Surrogate-model predictions

## Fe(110) on CaO(110) (rock salt structure)
estimated r²SCAN+rVV10 results
remark: this method failed a lab check: a work of adhesion's change between two substrates
work of separation: 1.8 J/m²

## Pm-3m Ni3Si(100) on Pnma SrZnO2(001)
estimated r²SCAN+rVV10 results
remark: this method failed a lab check: work of separation
work of separation: 2 J/m²

## V₂C(010) (Pbcn) on a HfS₃(001) (P2₁/m) substrate
estimated r²SCAN+rVV10 results
remark: this method failed a lab check: work of separation
work of separation: 2 J/m²

## AuSn(10-10) (P6₃/mmc) on a HoRh(111) (Pm-3m) substrate
estimated r²SCAN+rVV10 results
work of separation: 2.8 J/m²